Estimated by a model fitted to DFT

[ML-predicted HSE06] theta-aluminum oxide, defect pair of an oxygen vacancy and carbon replacing aluminum (V(O)–C(Al)): association energy (C(Al)^{-2} + V(O)^{0} → (C(Al)–V(O))^{-2}, positive = bound) = 1.68 eV